Output of a DFT surrogate for materials that may not exist (not first-principles results)

When the (001) surface of Nb4V3 (Fmmm) is calculated with ML-DFT (r2SCAN), the work function is 4.50 eV.
When MgP2O6 (No. 12) is calculated with ML-DFT (r2SCAN), the electronic permittivity is 2.56.
We ran ML-r2SCAN+rVV10 with HSE06 band edges on P4/nmm BiOF(001) on I4/mmm Bi2O2Se(101) and found that its valence offset (film less substrate) is -2.80 eV.
We ran ML-hybrid DFT (HSE06) on KBS2 (No. 167) and found that its electronic permittivity is 3.28.
When N on O's site in Ga4SiO8 (C2/m) is calculated with ML-hybrid DFT (HSE06) (remark: further charges may be stable), the transition level above valence band (0/-1) is 1.75 eV.
We ran ML-DFT (r2SCAN) on Zr3Ca on amorphous HfO2 (remark: a learned potential made the glass) and found that its unrelaxed work of separation is 3.04 J/m².
We ran ML-r2SCAN with HSE06 band edges on YPb2 on α-Ga2O3(0001) (remark: this method failed a lab check) and found that its electron barrier is 0.21 eV.
When the neutral Al vacancy in ordered Zr1.5Ti4.5Al7 (No. 59) (under aluminum-rich conditions) is calculated with ML-DFT (r2SCAN), the formation energy is 2.23 eV.
When a (100) slab of PtAg7 (No. 225) is calculated with ML-DFT (PBEsol), the surface energy is 1.27 J/m².
We ran ML-r2SCAN+rVV10 on a film of NiSb(0001) on cubic ZnS(110) (remark: this method failed a lab check) and found that its work of separation is 1.57 J/m².
We ran ML-DFT (r2SCAN) on NaY2Cu3 (C2/m) and found that its shear modulus is 16.5 GPa.
When ErPdZn2 (Cmcm) is calculated with ML-DFT (r2SCAN), the bulk modulus is 99 GPa.
When CoRh2TeO8 (No. 65) is calculated with ML-r2SCAN+U, the shear modulus is 89 GPa.
When a (151) slab of Pd3CuGa (No. 63) is calculated with ML-DFT (r2SCAN), the work function is 4.77 eV.
When amorphous aluminum silicon oxynitride (Si/(Al+Si) = 0.26, N/(N+O) = 0.5) is calculated with ML-r2SCAN+rVV10 (remark: a learned potential made the glass), the formation energy is -2.16 eV/atom.
When a substitutional Sn impurity at the Pt site in PtO2 (No. 12) is calculated with ML-r2SCAN with HSE06 band edges (remark: further charges may be stable), the transition level above valence band (0/-1) is 2.37 eV.
We ran ML-DFT (r2SCAN) on Mg2PdIn2 (No. 139) and found that its formation energy is -0.33 eV per atom.
We ran an ML model of a dielectric-dependent hybrid+SOC on SrHfO3/Bi0.5La0.5ScO3 on a (001) KNbO3 substrate (remark: this method failed a lab check) and found that its electron barrier from the first layer into the second is -1.15 eV.
We ran ML-r2SCAN+rVV10 on Cd2SnSe4 (No. 82) and found that its electron effective mass is 0.148 electron masses.
We ran an ML model of the study of a defect (r2SCAN+rVV10, against HSE06's band edges) on interstitial H in CaMgBiI (No. 156) (remark: further charges may be stable) and found that its defect's formation energy in mid-gap, under the growth that favours it is 1.19 eV.
When Mg2WO5 (No. 10) is calculated with ML-DFT (r2SCAN), the formation energy is -2.66 eV per atom.
When ZrRhSn (P21/m) is calculated with ML-DFT (r2SCAN), the plasma frequency is 2.95 eV.
When crystalline MoCuC2 on an amorphous ZrO2 substrate is calculated with ML-DFT (r2SCAN) (remark: a learned potential made the glass; this method failed a lab check), the effective work function is 4.07 eV.
We ran ML-HSE06+SOC on In0.625Al0.1875Ga0.1875As/CdS on a (001) In0.75Al0.25As substrate (remark: this method failed a lab check) and found that its hole barrier from the first layer into the second is 1.21 eV.